At the ML-r²SCAN+rVV10 level, amorphous 82.4HfO₂–17.6Nb₂O₅ (mol%) (remark: a learned potential made the glass) shows a tensile modulus of 126 GPa.
According to ML-r²SCAN+rVV10, amorphous 50TiO₂–50SiO₂ (mol%) (remark: a learned potential made the glass) has a tensile modulus of 74 GPa.